Estimates, from a fitted model

# ML-estimated highest phonon frequency [cm⁻¹]
Ba2BrLiO6: 688
cubic Tl3NbTe4 (thallium niobium telluride) (I-43m, #217): 234
AsRhOs: 298
Gd6Dy4Al3Co3O24: 745
cubic Sr2MgTeO6 (Fm-3m, #225): 797
Er3Se2Te2: 187
PrScAu4O9: 651
Ca11Zr0.7C1.3N10: 1430
Y3ClO4: 603
Gd0.74Ce0.26FeAsO: 498
cubic Ga12SiO20 (I23, #197): 959
Cd0.85Ni0.15O (cadmium nickel oxide): 463
NiN2 (nickel nitride): 1133
CuFe2S4 (copper iron sulfide): 384
BaYAsO5: 873
Nd4Sb2O9: 667
YbZrF7 (ytterbium zirconium fluoride): 669
NiH4Ge6Cl2N2: 1721
RbCrFeClO4: 915
La4Ni2.7Mg0.3O9.78 (lanthanum nickel magnesium oxide): 637
cubic Mn2Re2O7 (manganese rhenium oxide) (Fd-3m, #227): 698
TiFeBi0.9Gd0.1PbO6: 710
Ba2SrTeO6: 745
TbSiNi3: 367